{"formula": "Yb₃Si₅/InAlP₂ (001) stack", "xc": "ML-DFT (r2SCAN)", "specific interfacial energy [J m-2]": -0.07}
{"formula": "Si–a-B₀.₆Al₀.₄O₀.₉₁N₀.₃₉ interface", "xc": "ML-r2SCAN with hybrid band edges", "remark": "a learned potential made the glass; this method failed a lab check", "conduction band offset (B₀.₆Al₀.₄O₀.₉₁N₀.₃₉ minus Si) [eV]": 2.36}
{"formula": "Ca2AlIrSe6", "sg": "C2/m", "xc": "ML-PBEsol+U", "remark": "without LO-TO splitting", "top zone-centre optical mode [cm-1]": 311}
{"formula": "amorphous Fe₆₈Co₁₇B₁₅ (at.%)", "xc": "ML-DFT (r2SCAN)", "remark": "a learned potential made the glass", "per-atom formation energy [eV/atom]": 0.04}
{"formula": "GdAs3O6", "sg": "P-1", "xc": "ML-HSE06, on the structure from r2SCAN", "electronic part of the relative permittivity (εel)": 3.52}
{"formula": "Ti₇Na₈N₁₂", "sg": "Pma2", "case": "(100)-oriented surface", "xc": "ML-DFT (LDA)", "ionisation energy [eV]": 2.97}
{"formula": "In0.5625Ga0.4375As/AlAs on In0.125Al0.875As(001)", "xc": "ML-HSE06+SOC", "remark": "this method failed a lab check", "conduction band discontinuity ΔEc (positive if higher in AlAs) [eV]": 0.57}
{"formula": "double-layer CrOI", "xc": "ML-r2SCAN+rVV10", "remark": "this method failed a lab check", "work of adhesion (Wad) [J m-2]": 0.265}
{"formula": "In0.625Ga0.375As/In0.25Al0.125Ga0.625As on Ge(110)", "xc": "ML-HSE06+SOC", "remark": "this method failed a lab check", "valence band discontinuity ΔEv (positive if higher in In₀.₆₂₅Ga₀.₃₇₅As) [eV]": 0.23}
{"formula": "Au₂La₄S", "sg": "Fd3̄m", "xc": "ML-r2SCAN+rVV10", "incompressibility [GPa]": 60}
{"formula": "CuPtLa₂", "sg": "Pmc2₁", "case": "(110)-oriented surface", "xc": "ML-DFT (r2SCAN)", "E_vac − EF [eV]": 2.68}
{"formula": "bilayer LuPSe3", "xc": "ML-r2SCAN+rVV10", "remark": "this method failed a lab check", "work of adhesion (Wad) [J m-2]": 0.256}
{"formula": "film of hexagonal C (0001) on Ba₃GeO (010)", "xc": "ML-r2SCAN+rVV10", "remark": "this method failed a lab check", "ideal work of separation (W_sep) [J m-2]": 0.54}
{"formula": "β-Ga₀.₇₅Al₁.₂₅O₃/β-Ga₀.₅Al₁.₅O₃, (001) orientation, at the in-plane lattice constant of β-In₀.₅Ga₁.₅O₃", "xc": "an ML model of a dielectric-dependent hybrid+SOC", "remark": "this method failed a lab check", "conduction band discontinuity ΔEc (positive if higher in β-Al₁.₅Ga₀.₅O₃) [eV]": 0.15}
{"formula": "Ta₂Ag₃Tl₃Se₈", "sg": "C2", "case": "(100)-oriented surface", "xc": "ML-DFT (r2SCAN)", "ionisation energy [eV]": 5.40}
{"formula": "Ag (001) deposited on W₂C (101) (ζ-Fe2N structure)", "xc": "ML-r2SCAN+rVV10", "remark": "this method failed a lab check", "separation work [J m-2]": 2.55}
{"formula": "Ca₄MgO₅", "sg": "C2/m", "xc": "ML-hybrid DFT (HSE06)", "formation energy [eV/atom]": -2.92}
{"formula": "HfPdSn (110) contacted by Sn (100)", "xc": "ML-r2SCAN+rVV10 with HSE06 band edges", "remark": "this method failed a lab check", "Ec − EF at the interface [eV]": 0.16}
{"formula": "La2TiSnSb2S12", "sg": "P-1", "case": "La vacancy", "xc": "ML-hybrid DFT (HSE06)", "remark": "further charges may be stable", "acceptor ionization energy (0/-1) [eV]": 0.73}
{"formula": "CuBAsP₂", "sg": "P2₁/c", "xc": "ML-DFT (r2SCAN)", "ε∞ (r2SCAN)": 13.8}
{"formula": "ZnMn₄Mg₄GeSe₇", "sg": "P1̄", "xc": "ML-DFT (r2SCAN)", "modulus of rigidity (G) [GPa]": 26.2}
{"formula": "BeFe₂Ge", "sg": "Fm3̄m", "xc": "ML-r2SCAN+rVV10", "incompressibility [GPa]": 146}
{"formula": "amorphous (SiO₂)₀.₆₁₇(B₂O₃)₀.₂₃₅(TiO₂)₀.₁₄₈", "xc": "ML-r2SCAN+rVV10", "remark": "a learned potential made the glass", "modulus of elasticity [GPa]": 46.0}
{"formula": "Ga₃Pt₁₂Ti", "sg": "P4/mmm", "case": "(104)-oriented surface", "xc": "ML-BEEF-vdW, on RPBE's structures", "energy of adsorption Ead of hydrogen at the BEEF-vdW level [eV]": -0.47}